# Approximate values from a learned model (not first-principles results)

SnC [P3m1] | ML-DFT-r2SCAN | hole Frohlich coupling: 0.131
BaSnP2 [I-42d] | ML-DFT-r2SCAN | hole Frohlich coupling: 0.83
Al₂Ag₂Se₃S [C2] | ML-r2SCAN+rVV10 and r2SCAN | hole Frohlich coupling: 0.92
NpHfS₆ [Pm] | ML-r2SCAN+rVV10 and r2SCAN | hole Frohlich coupling: 1.04
Ag₃VCa₃P₆S₈ [P2₁/c] | ML-DFT-r2SCAN | hole Frohlich coupling: 2.15
TaNaTeO₆ [P3̄1c] | ML-DFT-r2SCAN | hole Frohlich coupling: 7.3
Mo₂BiKO₈ [C2/c] | ML-DFT-r2SCAN | hole Frohlich coupling: 4.1
SrMgSn(PO4)2 [P-1] | ML-DFT-r2SCAN | hole Frohlich coupling: 8.5
ordered Cs₀.₅Li₀.₅I [Cmcm] | ML-r2SCAN+rVV10 and r2SCAN | hole Frohlich coupling: 6.2
cubic perovskite MgCsF₃ | ML-DFT-r2SCAN | hole Frohlich coupling: 9.3
Y₅Bi₃O₁₂ [P1] | ML-DFT-r2SCAN | hole Frohlich coupling: 5.7
Al₄CaS₇ [Pmn2₁] | ML-DFT-r2SCAN | hole Frohlich coupling: 4.0
AlLiCs₂F₆ [Fm3̄m] | ML-DFT-r2SCAN | hole Frohlich coupling: 15.4
Al₃PN₂ [Cm] | ML-r2SCAN+rVV10 and r2SCAN | hole Frohlich coupling: 0.92
Cr₃Al₂₁Ba₂O₃₈ [P1] | ML-DFT-r2SCAN | hole Frohlich coupling: 9.4
CdI₂ [P3m1] | ML-r2SCAN+rVV10 and r2SCAN | hole Frohlich coupling: 3.15
Ga₂GeTe [I4̄2d] | ML-r2SCAN+rVV10 and r2SCAN | hole Frohlich coupling: 0.135
Ga₂CdGeN₄ [I4̄2m] | ML-DFT-r2SCAN | hole Frohlich coupling: 1.02
MgAgAs [P4/nmm] | ML-DFT-r2SCAN | hole Frohlich coupling: 0.50
RbH₂S₃ [P1] | ML-r2SCAN+rVV10 and r2SCAN | hole Frohlich coupling: 5.2
TiZr₃Zn₄O₁₂ [Pm] | ML-DFT-r2SCAN | hole Frohlich coupling: 3.7
GeC [P6₃mc] | ML-DFT-r2SCAN | hole Frohlich coupling: 0.259
NaH3As2O7 [C2/m] | ML-DFT-r2SCAN | hole Frohlich coupling: 9.5